Surrogate-model predictions

Fm-3m Cu(100) on Fm-3m Rb2PtCl6(111)
functional: ML-estimated r²SCAN+rVV10
remark: this method failed a lab check: work of separation
work of separation W_sep: 0.79 J/m2

R-3 CaSnO3(10-14) covered by P-6m2 LiPd(10-10)
functional: ML-estimated r²SCAN+rVV10
remark: this method failed a lab check: work of separation
work of separation W_sep: 1.64 J/m2

Fm-3m AgBr(111) covered by Cmcm Pd3S(001)
functional: ML-estimated r²SCAN+rVV10
remark: this method failed a lab check: work of separation
work of separation W_sep: 1.37 J/m2

Fm-3m KBr(110) covered by Fm-3m NdSb(100)
functional: ML-estimated r²SCAN+rVV10
remark: this method failed a lab check: work of separation
work of separation W_sep: 0.3 J/m2

CuAu(101) on top of V-terminated V3Si(111)
functional: ML-estimated r²SCAN+rVV10
remark: this method has passed no lab check, and failed one on pairs that react
work of separation W_sep: 3.49 J/m2

F-43m ZrCoBi(110) covered by P63/mmc Zr2InN(0001)
functional: ML-estimated r²SCAN+rVV10
remark: this method failed a lab check: work of separation
work of separation W_sep: 3.15 J/m2

R-3c Ga2O3(01-12) covered by Pm-3m LuMg(100)
functional: ML-estimated r²SCAN+rVV10
remark: this method failed a lab check: work of separation
work of separation W_sep: 3.73 J/m2

P63/mmc BN(0001) covered by Fm-3m Co2MnSi(111)
functional: ML-estimated r²SCAN+rVV10
remark: this method failed a lab check: work of separation
work of separation W_sep: 0.71 J/m2

Fm-3m Co2MnSi(110) on Cmc21 Sr2Nb2O7(010)
functional: ML-estimated r²SCAN+rVV10
remark: this method failed a lab check: work of separation
work of separation W_sep: 0.98 J/m2

P-3m1 CaMg2N2(0001) covered by Pm-3m RuAl(110)
functional: ML-estimated r²SCAN+rVV10
remark: this method failed a lab check: work of separation
work of separation W_sep: 1.64 J/m2

Fd-3m La2Sn2O7(100) covered by Fm-3m Cu(100)
functional: ML-estimated r²SCAN+rVV10
remark: this method failed a lab check: work of separation
work of separation W_sep: 1.16 J/m2

R-3m B(01-12) covered by R-3c AlF3(01-12)
functional: ML-estimated r²SCAN+rVV10
work of separation W_sep: 1.91 J/m2

P-42m AgIn5Se8(001) covered by Pm-3n Nb3Te(100)
functional: ML-estimated r²SCAN+rVV10
remark: this method failed a lab check: work of separation
work of separation W_sep: 2.29 J/m2

Au(111) on top of YF3(001)
functional: ML-estimated r²SCAN+rVV10
remark: this method failed a lab check: a work of adhesion's change between two substrates
work of separation W_sep: 0.51 J/m2

I4/mmm Ca2ZnN2(110) covered by P-3m1 Er2O2Se(0001)
functional: ML-estimated r²SCAN+rVV10
work of separation W_sep: 0.95 J/m2

R-3m As(0001) covered by Pm-3m VTc(110)
functional: ML-estimated r²SCAN+rVV10
work of separation W_sep: 1.97 J/m2

Pmc21 AlGaN2(110) [wurtzite (10-10)] covered by P63/mmc Ta3AlC2(0001)
functional: ML-estimated r²SCAN+rVV10
remark: this method failed a lab check: work of separation
work of separation W_sep: 3.89 J/m2

Fm-3m TiN(100) on P63/mmc Ti(10-11)
functional: ML-estimated r²SCAN+rVV10
work of separation W_sep: 3.51 J/m2

Pm-3m PaIr3(100) covered by Fm-3m Al(110)
functional: ML-estimated r²SCAN+rVV10
work of separation W_sep: 5.38 J/m2

P63/mmc CuScO2(11-20) covered by Pm-3m TbMg(110)
functional: ML-estimated r²SCAN+rVV10
remark: this method failed a lab check: work of separation
work of separation W_sep: 1.96 J/m2

In(101) on top of Y-terminated YB2(11−21)
functional: ML-estimated r²SCAN+rVV10
remark: this method has passed no lab check, and failed one on pairs that react
work of separation W_sep: 1.82 J/m2

Pnma PtSi(101) covered by Pm-3m FeRh(110)
functional: ML-estimated r²SCAN+rVV10
work of separation W_sep: 3.27 J/m2

I4/mmm Ba4As2O(101) covered by Cmc21 WP2(010)
functional: ML-estimated r²SCAN+rVV10
remark: this method failed a lab check: work of separation
work of separation W_sep: 1.04 J/m2

P63/mmc SrCuAs(10-10) covered by F-43m TmNiSb(110)
functional: ML-estimated r²SCAN+rVV10
work of separation W_sep: 1.41 J/m2

R32 Ni3S2(10-11) on P4/nmm PrOCl(001)
functional: ML-estimated r²SCAN+rVV10
remark: this method failed a lab check: work of separation
work of separation W_sep: 0.72 J/m2

La(111) on B-ended Mo2B(001) (CuAl2 structure)
functional: ML-estimated r²SCAN+rVV10
remark: this method has passed no lab check, and failed one on pairs that react
work of separation W_sep: 3.07 J/m2

Cmcm VB(010) covered by R-3m PdCoO2(01-12)
functional: ML-estimated r²SCAN+rVV10
work of separation W_sep: 4.13 J/m2

Pb(111) on top of Y-terminated YB2(11−21)
functional: ML-estimated r²SCAN+rVV10
remark: this method has passed no lab check, and failed one on pairs that react
work of separation W_sep: 1.47 J/m2

Pm-3m TbHg(110) on Cmcm Pd3S(111)
functional: ML-estimated r²SCAN+rVV10
work of separation W_sep: 3.14 J/m2

P6222 NbSi2(10-10) on C2/c Nb2O5(001)
functional: ML-estimated r²SCAN+rVV10
remark: this method failed a lab check: work of separation
work of separation W_sep: 1.79 J/m2

Fm-3m ZrN(100) on Pnma HfSi(210)
functional: ML-estimated r²SCAN+rVV10
work of separation W_sep: 1.73 J/m2

P63/mmc Li3As(0001) covered by P63/mmc MoS2(0001)
functional: ML-estimated r²SCAN+rVV10
work of separation W_sep: 0.45 J/m2